# A fitted model's guesses for possibly hypothetical materials (not calculations)

Calculations on TlBi3Te2I6 [C2] with ML-r2SCAN meta-GGA yield an ε_elec from r2SCAN of 8.
Calculations on TlMg2CrO6 [Cmcm] with ML-HSE06 hybrid DFT yield an ion-clamped dielectric constant of 3.6.